These calculated values have been blurred a little, so none is exact

Formula, Symmetry, System, Theory, Remark, Result
monoclinic HfO2, -, Sr in place of one Hf atom, approximate HSE06, the host may rearrange around Sr_Hf(0), 0/-2 thermodynamic level below the CBM 4.59 eV
"Hf0.5Zr0.5O2 in hafnia's polar orthorhombic form, with Hf and Zr in alternate (001) planes", -, La on Hf's site next to Ta on Hf's site, approximate HSE06, -, binding energy with pair and constituents neutral 3.99 eV
α-quartz SiO2, -, As on the Si site next to a F interstitial, approximate HSE06, F_i can rearrange into a lower defect, binding energy (attraction positive) for As_Si(+1) + F_i(-1) → As_Si–F_i(0) 1.77 eV
diamond cubic Si, Fd-3m, P on the Si sublattice paired with Au on the Si sublattice at nearest-neighbour distance, approximate HSE06, -, binding energy (attraction positive) for Au_Si(-1) + P_Si(+1) + e⁻ → Au_Si–P_Si(-1) 1.32 eV
hexagonal GaN, -, substitutional Si on the Ga site as a nearest neighbour of a single Be atom replacing Ga, approximate HSE06, -, complex binding energy with E_F at the valence band's top 0.27 eV
monoclinic Ga2O3, -, Mg atom occupying a Ga site next to N replacing an O atom, approximate HSE06, -, charge-neutral pair binding energy 0.87 eV
θ-Al2O3, -, Hf on the Al site next to Si replacing an Al atom, approximate HSE06, -, E(0/-1) − E_VBM 5.73 eV
diamond, -, C_i defect adjacent to the Mg-on-C substitution, approximate HSE06, Mg_C–C_i(+2) has rearranged away from the named sites, binding energy (attraction positive) for Mg_C(+1) + C_i(+1) → Mg_C–C_i(+2) 7.99 eV
fluorite-type NiSi2, -, Pd_Ni with a neighbouring V_Ni, approximate r2SCAN, "In r2SCAN the search met a form with two or more host atoms on other elements' sites, 2.0 eV under the path's top", migration energy (in all three dimensions) 2.9 eV
Y2O3, Ia-3, "Be substituting Y and migrating via a Y vacancy in charge state -4, bixbyite", approximate r2SCAN, "The guest and the vacancy have formal charges of one sign, so they may repel, and be kept together only by the definition", activation energy for migration (in all three dimensions) 2.03 eV
monoclinic ZrO2, P21/c, complex of Ta on the Zr site and the O vacancy, approximate HSE06, -, 0/-1 thermodynamic level below the CBM 0.85 eV
diamond-cubic Ge, -, N at a site normally held by Ge and a single Ge vacancy side by side, approximate HSE06, -, -1/-2 level relative to the VBM 0.35 eV
zinc-blende GaAs, F-43m, As_Ga-Si_Ga pair, approximate HSE06, -, location of ε(+2/+1) above the valence band edge 0.29 eV
zinc-blende BAs, -, single C atom replacing As adjacent to a single Si atom replacing B, approximate HSE06, -, binding energy (Fermi level at mid-gap) 1.76 eV
MgO, Fm-3m, complex of substitutional Sc on the Mg sublattice and a vacancy on the Mg site, approximate HSE06, -, binding energy (positive if they attract) (Sc_Mg(+1) + v_Mg(0) → Sc_Mg–v_Mg(+1)) 0.11 eV
hexagonal BN, -, boron vacancy, approximate HSE06, v_B(-3) may not be converged; v_B can rearrange into a lower defect, transition level for -2/-3 relative to the VBM 4.46 eV
zinc-blende InP, F-43m, Se_P-H_i complex, approximate HSE06, -, binding energy of the neutral pair 0.77 eV
"hafnon, HfSiO4", -, nearest-neighbour configuration of Si substituting for Hf and the Y-on-Hf substitution, approximate HSE06, -, binding energy for Si_Hf(-1) + Y_Hf(-1) → Si_Hf–Y_Hf(-2) 0.12 eV
AlAs, -, "Zn substituting Al and migrating via a Al vacancy in the -4 charge state, zinc-blende", approximate r2SCAN, "The guest and the vacancy have formal charges of one sign, so they may repel, and be kept together only by the definition", long-range migration barrier (in all three dimensions) 2.02 eV
LaAlO3, R-3c, "+2 state of interstitial Zn, rhombohedral", approximate r2SCAN, -, hopping barrier for long-range diffusion (in all three dimensions) 0.61 eV
bixbyite Sc2O3, -, nearest-neighbour configuration of the Mg-on-Sc substitution and Mg occupying one Sc site, approximate HSE06, -, binding energy in the neutral charge state 0.69 eV
La2O3, -, "-1 state of the N_O–V_O complex, hexagonal", approximate r2SCAN, At the highest saddle the closed shell isn't the lowest electronic state, migration barrier (within the (0 0 1) plane) 2 eV
"zircon, ZrSiO4", -, O monovacancy adjacent to a vacancy left by a missing Zr atom, approximate HSE06, v_O–v_Zr(-4) may not be converged; v_Zr(-4) may not be converged, binding energy (positive if they attract) (Fermi level at the host's own trapped electron's level) -0.1 eV
BeO, P63mc, "vacancy-mediated nitrogen diffusion, wurtzite, on O's site, paired with a vacancy of O, charge +1", approximate r2SCAN, -, migration barrier (within the (0 0 1) plane) 2.78 eV